Estimates, from a fitted model

For each compound: ML-estimated elastic constant c12 [GPa]; ML-estimated formation enthalpy [eV/atom]; ML-estimated melting point T_m [K]; ML-estimated thermal conductivity [W/(cm K)]
PbMg0.63Nb0.37O3 (Pm-3m): 76 -2.11 1521 0.0171
CsRb3Sn6Br16: 9.7 -1.23 622 0.00383
TbMn4: 33.2 -0.12 1447 0.0434
K0.9Na0.1I: 5.6 -1.67 871 0.0131
NiNaCl3: 19.9 -1.44 825 0.0149
Al2O2.98Te0.02: 168 -3.47 2103 0.189
N0.9975B0.0025: 1.71 0.06 67.7 0.0174
Al5Yb3S12: 30.4 -1.71 1522 0.0203
La0.2Y1.8O3 (Ia-3): 106 -3.92 2566 0.077
Re3Ge: 218 0.06 2132 0.127
Al0.8Co5.372P0.948W0.88: 167 -0.31 1579 0.062
Ho3Ru29Si4B10: 184 -0.38 2057 0.109
Bi3Ag3LaCs9Cl24: 17.7 -1.73 844 0.00284
Be12.97Ni0.03Dy: 15.1 -0.19 1903 0.484
Ga2Nb: 93 -0.32 1576 0.157
TiC0.728Nb0.182: 102 -0.87 2846 0.320